Machine-learning estimates, not calculations

| crystal | method | work of separation [J/m^2] |
|---|---|---|
| wurtz-stannite AgCd2GaS4 (100)/rhombohedral KLuS2 (0001) junction | ML-predicted r2SCAN+rVV10 | 0.43 |
| cubic CoSi (111)/CsCl-type YAg (111) junction | ML-predicted r2SCAN+rVV10 | 3.18 |
| tetragonal Ba2ZnN2 (101)/t-ZrO2 (100) junction | ML-predicted r2SCAN+rVV10 | 0.97 |
| monoclinic BiSe2 (10-1)/tetragonal Sm2O2Te (101) junction | ML-predicted r2SCAN+rVV10 | 0.99 |